Properties predicted by machine learning for real and hypothetical materials (not first-principles results):

When the (11-20) surface of trigonal CaCo5MnN4Ni5 (P3m1) is calculated with ML-r²SCAN, the work function is 4.08 eV. When BaSnCuO3 (C2/m) is calculated with ML-r²SCAN, the incompressibility is 70 GPa. When Cu vacancy hopping in triclinic CuDy2O12Sn4 (P-1) (ion charge: 2, path: the easiest) is calculated with ML-r2SCAN on a learned potential's paths, the barrier height for migration is 2.06 eV. We ran ML-r2SCAN+rVV10 on a film of Cu3Sn(100) on Po(100) (remark: this method failed a lab check) and found that its work of separation is 1.05 J/m^2. When trigonal Br7Mo3Se (P3m1) is calculated with ML-r2SCAN+U+rVV10, the m_h* is 4.9 m_e. We ran ML-r²SCAN on V in Co at 600 K and found that its grain boundary segregation free energy is -0.18 eV. We ran ML-r2SCAN with HSE06 band edges on the ErPt2–ZnSe(110) interface (remark: this method failed a lab check; 4f levels left out) and found that its barrier height Φ_Bn is 0.73 eV. We ran an ML model of a dielectric-dependent hybrid + spin-orbit coupling on the NaTaO3/PbZr0.25Ti0.75O3 heterojunction, strained to SrTiO3 (001) (remark: this method failed a lab check) and found that its ΔE_v (first layer relative to the second layer) is -1.41 eV. When a NiTe2(0001)/SrMg2As2(0001) stack is calculated with ML-r2SCAN+rVV10 with HSE06 band edges (remark: this method failed a lab check), the barrier height Φ_Bn is 1.54 eV. We ran ML-r2SCAN, quasi-harmonic to first order on Al8Hg3P4Au (P21/m) and found that its direction-averaged linear expansion coefficient α_L(300 K) computed with the r2SCAN functional is 10.9 ×10⁻⁶ K⁻¹. When monoclinic ordered Hf0.25Zr0.75Cu (Cm) is calculated with ML-r²SCAN, the E_form is -0.12 eV per atom. We ran an ML model of the study of adsorption in HSE06+D4 (starting from r2SCAN's structures) on the (110) surface of monoclinic Ga2Sc8Si (C2/m) and found that its adsorption energy ΔE_F calculated with HSE06+D4 is -3.35 eV. We ran ML-HSE06 on hexagonal CaGeMgO4 (P6_3mc) and found that its high-frequency relative permittivity is 2.90. When a Rh interstitial (Rh(i)) in c-BN is calculated with ML-r2SCAN with HSE06 band edges (remark: further charges may be stable), the (+/0) donor level above the valence band is 2.86 eV. We ran ML-r2SCAN+rVV10 on the (210) surface of cubic Ag3NbS4 (P-43m) and found that its ionization energy is 5.08 eV. When Rb2PuO3 (C2/m) is calculated with ML-r²SCAN, the m_h* is 9.5 m_e. When the InAsP (87.5% P)/HgMgS (68.75% Hg) heterojunction, strained to GaSb (001) is calculated with ML-HSE06 + spin-orbit coupling (remark: this method failed a lab check), the ΔE_c (second layer relative to the first layer) is -0.39 eV. We ran ML-r2SCAN+U on monoclinic Bi6Co4GeO16Zn (Cm) and found that its modulus of rigidity is 32.3 GPa. When SrHf0.5Ge0.5O3/NaSbO3 on NdGaO3(001) is calculated with an ML model of a dielectric-dependent hybrid + spin-orbit coupling (remark: this method failed a lab check), the ΔE_v (first layer relative to the second layer) is 0.48 eV. When the (116) surface of tetragonal CeFe2Si2 (I4/mmm) is calculated with ML-r²SCAN, the work function is 3.63 eV. We ran ML-r2SCAN+rVV10 on rhombohedral CsErSe2 (R-3m) (for T = 300 K) and found that its isotopically pure κ_ph is 3.16 W m-1 K-1. When rhombohedral Ag2CuLaPd4 (R-3m) is calculated with ML-r²SCAN, the ω_p is 3.93 eV. We ran ML-r²SCAN on orthorhombic CrCu2MnS8Ti2 (Imma) and found that its intrinsic resistivity at 300 K is 100 uOhm cm. We ran ML-r2SCAN+rVV10 on Tb6PtBr10 (Pmmn) and found that its incompressibility is 23.3 GPa. We ran ML-r²SCAN on monoclinic Cs2F6K3Tl (C2/m) and found that its m_e* is 1.07 m_e. When monoclinic SSeTa (P2_1/m) is calculated with ML-r2SCAN+rVV10, the ω_p is 3.29 eV. We ran ML-r²SCAN on Sr4CuSi4 (C2/c) and found that its predicted energy band gap is 0.00 eV. We ran ML-r2SCAN with HSE06's shift on Ge0.12As0.21Se0.67 glass (remark: a learned potential made the glass; this method failed a lab check) and found that its predicted optical band gap (Tauc) is 1.71 eV. When trigonal Br6HgNaTl (P312) is calculated with ML-r2SCAN+rVV10, the E_form is -0.83 eV per atom. When monoclinic Br5PdZn (C2/c) is calculated with ML-r²SCAN, the m_e* is 0.50 m_e. When the Ru_Ge + Ge_Ru antisite pair in orthorhombic Ge7InLa7Ru7 (Pnma) (charge: 0) is calculated with ML-r²SCAN, the defect formation energy E_form of a closely spaced antisite pair is 1.75 eV. When the (100) surface of orthorhombic Gd4O4S3 (Amm2) is calculated with ML-r²SCAN, the surface formation energy is 0.94 J/m^2.